Surrogate-model predictions

crystal & functional & remark & result \\
\hline
P63/mmc Ti2GaN(10-10) on Pnma PtSi(101) & ML-r2SCAN+rVV10 & - & work of separation (WoS) 2.08 J/m² \\
Bi(0001)/rutile-type RuO$_2$(100) interface & ML-r2SCAN+rVV10 & this method has passed no lab check, and failed one on pairs that react & interfacial cleavage energy 0.76 J/m² \\
Pnnm NiSb$_2$(010) deposited on Fm$\bar{3}$m Th(111) & ML-r2SCAN+rVV10 & - & work of separation (WoS) 2.32 J/m² \\
I4$_1$/amd TiO$_2$(112) deposited on Fd$\bar{3}$m MgSc$_2$S$_4$(100) & ML-r2SCAN+rVV10 & - & work of separation (WoS) 1.17 J/m² \\
Pnma PtSi(100) deposited on P6/mmm ThNi$_2$(0001) & ML-r2SCAN+rVV10 & - & work of separation (WoS) 4.09 J/m² \\
F$\bar{4}$3m SiC(110) deposited on R$\bar{3}$c NdAlO$_3$(10$\bar{1}$4) & ML-r2SCAN+rVV10 & - & work of separation (WoS) 3.11 J/m² \\
P6$_3$/mmc CuAlO$_2$(10$\bar{1}$0) deposited on I4/mcm TlInTe$_2$(110) & ML-r2SCAN+rVV10 & - & work of separation (WoS) 0.49 J/m² \\
I4/m Hf$_5$Te$_4$(110) deposited on Pnma CaH$_2$(011) & ML-r2SCAN+rVV10 & this method failed a lab check: work of separation & work of separation (WoS) 0.94 J/m² \\
R$\bar{3}$c TeO$_3$(0001) deposited on Fm$\bar{3}$m Rb$_2$Se(111) & ML-r2SCAN+rVV10 & - & work of separation (WoS) 0.84 J/m² \\
P$\bar{3}$m1 BaMg$_2$As$_2$(0001) deposited on Fm$\bar{3}$m K$_2$O(111) & ML-r2SCAN+rVV10 & - & work of separation (WoS) 1.43 J/m² \\
Pm$\bar{3}$m ErMg(111) deposited on Fm$\bar{3}$m Na$_2$O(111) & ML-r2SCAN+rVV10 & this method failed a lab check: work of separation & work of separation (WoS) 1.01 J/m² \\
Pnma ZrPtGe(100) on P-6m2 LiPd(10-11) & ML-r2SCAN+rVV10 & - & work of separation (WoS) 2.9 J/m² \\
Pbam Ti$_9$Se$_2$(010) deposited on P6$_3$/mmc BN(0001) & ML-r2SCAN+rVV10 & this method failed a lab check: work of separation & work of separation (WoS) 0.3 J/m² \\
P4/nmm PrOCl(001) on C2/m Al2O3(100) & ML-r2SCAN+rVV10 & - & work of separation (WoS) 0.34 J/m² \\
Im$\bar{3}$m Nb(110) deposited on Im$\bar{3}$m Li(100) & ML-r2SCAN+rVV10 & - & work of separation (WoS) 1.68 J/m² \\
P4$_2$/mnm SnO$_2$(100) deposited on Pna2$_1$ MgSiN$_2$(100) & ML-r2SCAN+rVV10 & - & work of separation (WoS) 2.5 J/m² \\